* CuAu(101)/VB(111) stack: ML-r²SCAN+rVV10 (remark: this method failed a lab check) wetting angle 0 deg
* Fe(110) on VN(001) (rock salt structure): ML-r²SCAN+rVV10 (remark: this method failed a lab check) wetting angle 92 deg
* Pt(111)/NiGe(011) stack: ML-r²SCAN+rVV10 (remark: this method failed a lab check) wetting angle 57 deg
* Pb(111)/Ti-terminated Ti3AlC2(0001) stack: ML-r²SCAN+rVV10 (remark: this method failed a lab check) wetting angle 0 deg
* Ca(111)/VB(111) stack: ML-r²SCAN+rVV10 (remark: this method failed a lab check) wetting angle 0 deg
* Rh(111)/TiB(210) stack: ML-r²SCAN+rVV10 (remark: this method failed a lab check) wetting angle 16 deg
* Al(111)/Ta-terminated Ta2N(10−11) stack: ML-r²SCAN+rVV10 (remark: this method failed a lab check) wetting angle 1 deg
* Cr(110)/Y2O3(110) stack: ML-r²SCAN+rVV10 (remark: this method failed a lab check) wetting angle 120 deg
* Ru(0001)/TiSi-terminated Ti5Si3(0001) stack: ML-r²SCAN+rVV10 (remark: this method failed a lab check) wetting angle 63 deg
* Co(0001)/MoB(110) stack: ML-r²SCAN+rVV10 (remark: this method failed a lab check) wetting angle 51 deg
* Cu(111) on MgAl2O4(001) (spinel structure): ML-r²SCAN+rVV10 (remark: this method failed a lab check) wetting angle 127 deg
* Pd(111)/rock salt-structured TaN(001) stack: ML-r²SCAN+rVV10 (remark: this method failed a lab check) wetting angle 7 deg